Surrogate-model predictions

| formula | functional | separation work [J/m^2] |
|---|---|---|
| Re(101̄1) [P6₃/mmc] on top of Ti₂AlN(0001) [P6₃/mmc] | surrogate r2SCAN+rVV10 | 6.03 |
| P63/mmc Nb2GaC(0001) on Fd-3m ZrMo2(111) | surrogate r2SCAN+rVV10 | 5.92 |